Every entry in this file is a machine-learned estimate of what the listed functional would return, not a calculated or measured result. Some random noise has been added.

Estimated HSE06 puts the cluster binding energy (isolated neutral vacancy and dopants minus the neutral cluster) for a single C2InV defect in diamond cubic Si at 2.8 eV.
The value we adopt for the estimated HSE06 binding energy (positive if they attract) (between neutral defects) of scandium at the germanium position next to cadmium at the germanium position in zincblende Si0.5Ge0.5 (F-43m, an ordered alloy) is 0.79 eV.
Going by estimated HSE06, the interstitial trapping energy for interstitial Nb bound to a vacancy whose nearest neighbours include three B in diamond cubic silicon (remark: all defects neutral) should be 4.2 eV.
The estimated HSE06 value of the interstitial trapping energy for the Ti interstitial added to the vacancy-centred InV cluster in Si (elemental silicon) (remark: all defects neutral) is about 2.2 eV.
System: Ni_i–Cl_i in Si; functional: estimated HSE06; binding energy E_b for neutral pair from neutral constituents (positive means attraction): 0.6 eV.
Based on estimated HSE06, the binding energy (positive if they attract) (between neutral defects) for La on Si's site next to S on Si's site in zinc-blende SiGe (F-43m, an ordered alloy) is estimated at 1.55 eV.
Based on estimated HSE06, the neutral-interstitial binding energy for diamond cubic Si (Fd-3m) containing a single Nb interstitial attached to the dopant-decorated vacancy Ga2V is estimated at about 2.2 eV.
Applied to the vanadium interstitial complexed with a Re-for-Si substitution in zinc-blende Si$_{0.5}$Ge$_{0.5}$ (ordered alloy), estimated HSE06 gives the pair binding energy for neutral pair from neutral constituents (positive means attraction) as 2.41 eV.
Estimated HSE06 puts the pair binding energy for neutral defects (positive = bound) for Co on Ge's site next to Ga on Ge's site in diamond-cubic Ge (Fd-3m) at 0.5 eV.
The estimated HSE06 data give the binding energy (positive if they attract) (between neutral defects) for a substitutional Ag impurity complexed with a substitutional Pt impurity in diamond-cubic germanium (Fd-3m) as -0.3 eV.
Question: For In on Ge's site next to interstitial Co in zinc-blende SiGe (F-43m, an ordered alloy), what is the E_b for neutral pair from neutral constituents (positive means attraction) in estimated HSE06? Answer: 0.86 eV.
Question: For Ag_Si–Pt_i in zinc-blende Si0.5Ge0.5 (ordered mixed crystal), what is the Eb for neutral defects (isolated defects minus complex) in estimated HSE06? Answer: about 1.73 eV.
Evaluating the Eb (> 0 is attractive) for neutral pair from neutral constituents for the Cu_i-Fe_i complex in zinc-blende Si0.5Ge0.5 (ordered alloy) with estimated HSE06 gives 0.5 eV.
For Li at an interstitial site trapped by a cluster of one C substituted next to a vacancy in diamond-cubic Ge (Fd-3m), the estimated HSE06 sequential binding energy (energy with which the preformed neutral cluster holds one further neutral interstitial) is 2.5 eV.
System: the magnesium-lithium pair ($\mathrm{Mg_{Si}}$–$\mathrm{Li_{Si}}$) in diamond cubic elemental silicon (Fd-3m, #227); functional: estimated HSE06; E$_{bind}$ (neutral pair from neutral constituents, > 0 is attractive): 2.23 eV.
The predicted binding energy of the added interstitial for B at an interstitial site held at a cluster of four Zn substituted next to a vacancy in α-germanium (remark: all defects neutral), using estimated HSE06, is 2.26 eV.
